Neural-network predictions for real and hypothetical materials (not calculations).

ML-r2SCAN and r2SCAN+rVV10 gives HfHPO₄ [P2₁/c, No. 14] a below-bandgap Fresnel reflectance of 0.086.

ML-r2SCAN+U and HSE06 gives MnNb3Fe4Cl18F5 [P-1] a below-bandgap Fresnel reflectance of 0.086.

ML-r²SCAN predicts that SrZn₂O₃ [Immm, No. 71] has a below-bandgap Fresnel reflectance of 0.119.

ML-r2SCAN+U and HSE06 gives YWO4 [Cmcm] a below-bandgap Fresnel reflectance of 0.126.

ML-HSE06 gives Cd₂ZnWO₆ [I4/m, No. 87] a below-bandgap Fresnel reflectance of 0.138.

ML-HSE06 gives KLiN₂H₄S₂O₆ [P2₁, No. 4] a below-bandgap Fresnel reflectance of 0.0393.

ML-HSE06 gives Ce₃TaO₇ [R3̄m, No. 166] a below-bandgap Fresnel reflectance of 0.126.

ML-r2SCAN and r2SCAN+rVV10 gives NaYTe₂ [R3̄m, No. 166] a below-bandgap Fresnel reflectance of 0.190.